Predictions of a model fitted to DFT for known or invented materials (not simulated directly):

| Compound | Space group | Method | Formation energy [eV per atom] |
|---|---|---|---|
| Ni$_9$Cd$_3$ZrHf$_{11}$ | C2/m | ML-r²SCAN | -0.34 |